Within ML-DFT (r2SCAN), Sr2Nd2O5 [Cmc21] (remark: 4f levels left out) is found to have an estimated band gap Eg of 3.72 eV.
NiAl(110) on a rutile-type GeO2(110) substrate was studied in ML-r2SCAN+rVV10 (remark: this method failed a lab check), where its work of separation equals 1.38 J/m^2.
Within ML-r2SCAN+rVV10, double-layer NiSeS (remark: this method failed a lab check) is found to have a work of separation of 0.495 J/m^2.
Within an ML model of a dielectric-dependent hybrid with spin–orbit coupling, the interface of AgNbO3 with Y0.5Bi0.5Al0.25Sc0.75O3 grown on SrHfS3(001) (remark: this method failed a lab check) is found to have a valence band offset Ev(AgNbO3) − Ev(Y0.5Bi0.5Al0.25Sc0.75O3) of -0.14 eV.
monoclinic Hf2BeV2Si2C [#11] was studied in ML-DFT (r2SCAN), where its estimated band gap Eg equals 0.00 eV.
monoclinic CuTiO3 [#8] was studied in ML-hybrid DFT (HSE06), where its optical dielectric constant equals 5.24.
Within ML-r2SCAN with HSE06's shift, Ga23Ge16Se14S47 glass (at.%) (remark: a learned potential made the glass; this method failed a lab check) is found to have an estimated optical gap E_opt from Tauc extrapolation of 2.15 eV.
Within ML-hybrid DFT (HSE06), a Si atom occupying a B lattice site in orthorhombic CsTaB2O6 [#31] (remark: further charges may be stable) is found to have an acceptor level (0/-) above Ev of 3.48 eV.
the RhTe2/1L-MoSSe (Se side down) junction was studied in ML-r2SCAN+rVV10 with HSE06 band edges (remark: this method failed a lab check), where its n-type Schottky barrier equals 1.19 eV.
Within ML-DFT (r2SCAN), rhombohedral Ba10N5HF4 [#166] is found to have a me* of 0.86 m₀.
Within ML-r2SCAN with HSE06 band edges, the H interstitial in monoclinic V2O5 [#9] (at the chemical potential limit most favorable to the defect) (remark: further charges may be stable) is found to have a ΔHf (EF = E_VBM + Eg/2) of -0.79 eV.
rhombohedral Y8Te9Mo3O48 [#146] was studied in ML-hybrid DFT (HSE06), where its optical dielectric constant equals 3.28.